Properties predicted by machine learning for known or invented materials:

1. Y6AuSb3Se2 (No. 12): ML-r2SCAN+rVV10 reflectivity at 633 nm 31.5 %
2. Ba2(AlO3)I (No. 164): ML-r2SCAN ΔE(VB1–VB2) 0.015 eV
3. Mn3SnP (No. 166): ML-r2SCAN maximum local magnetic moment 3.42 Bohr magnetons
4. CaZrPa2O8 (No. 119), antisite Pa on the Zr sublattice (Pa_Zr): ML-r2SCAN with HSE06 band edges (remark: further charges may be stable) E_c − ε(0/-) 0.50 eV
5. Lu2Ge2Bi2Te5Se4 (No. 2): ML-r2SCAN+rVV10 cohesion energy calculated with SO coupling 3.52 eV per atom
6. Ag2ZnS2 (No. 96): ML-r2SCAN shifted to the HSE06 gap ideal PCE at 0.5 μm absorber thickness (direct transitions only) 17.7 %
7. C23H22IN3O3 (No. 1): ML-r2SCAN+rVV10 shifted to the HSE06 gap optical absorption edge at 1 μm⁻¹ (direct transitions only) 3.53 eV
8. NaNp4Tl6AuSe12 (No. 4): ML-r2SCAN+rVV10 highest spin moment in any atom-centred sphere 3.30 Bohr magnetons